Approximate values from a learned model for real and hypothetical materials.

| Compound | Method | Valence offset (film less substrate) [eV] |
|---|---|---|
| MgTe2O5(001)/lanthanum nitride (100) stack | ML-r2SCAN+rVV10 with HSE06 band edges | -0.93 |
| bismuth ferrite (11-20)/barium trisulfide (100) stack, coincidence cell 2 | ML-r2SCAN+rVV10 with HSE06 band edges | -1.26 |